Output of a DFT surrogate (not calculations):

compound  space group  case  theory  result
MgAg$_{2}$SiTe$_{4}$  #121  temperature: 300  ML-r2SCAN  average LTC at 300 K excluding isotope scattering, from r2SCAN Boltzmann transport calculations 1.13 W m⁻¹ K⁻¹
Mo$_{2}$BiF$_{11}$  #5  at 300 K  ML-r2SCAN+U  isotopically pure lattice thermal conductivity 0.94 W m⁻¹ K⁻¹
As$_{2}$Te$_{2}$S  #193  -  ML-r2SCAN+rVV10  average LTC at 300 K excluding isotope scattering, from r2SCAN Boltzmann transport calculations 1.49 W m⁻¹ K⁻¹
RbLiLaBr5  C2/c  at 300 K  ML-r2SCAN+rVV10  isotopically pure lattice thermal conductivity 0.43 W m⁻¹ K⁻¹
ZrW2O8  P-3m1  at 300 K  ML-r2SCAN  isotopically pure lattice thermal conductivity 2.74 W m⁻¹ K⁻¹
Na$_{2}$SO$_{4}$  #2  at 300 K  ML-r2SCAN  isotopically pure lattice thermal conductivity 1.17 W m⁻¹ K⁻¹
Bi2HgS4  C2/m  at 300 K  ML-r2SCAN+rVV10  isotopically pure lattice thermal conductivity 1.43 W m⁻¹ K⁻¹
InLa$_{3}$Te$_{6}$  #36  temperature: 300  ML-r2SCAN  average LTC at 300 K excluding isotope scattering, from r2SCAN Boltzmann transport calculations 1.38 W m⁻¹ K⁻¹
AgMgCdSiTe4  I-4  at 300 K  ML-r2SCAN+rVV10  isotopically pure lattice thermal conductivity 1.19 W m⁻¹ K⁻¹
BaBiMnFeO6  R3  at 300 K  ML-r2SCAN+U  isotopically pure lattice thermal conductivity 2.89 W m⁻¹ K⁻¹
URa$_{2}$Na$_{2}$O$_{2}$S$_{4}$  #2  -  ML-r2SCAN  average LTC at 300 K excluding isotope scattering, from r2SCAN Boltzmann transport calculations 0.99 W m⁻¹ K⁻¹
Cs$_{2}$Se$_{2}$O$_{7}$  #156  -  ML-r2SCAN  average LTC at 300 K excluding isotope scattering, from r2SCAN Boltzmann transport calculations 0.53 W m⁻¹ K⁻¹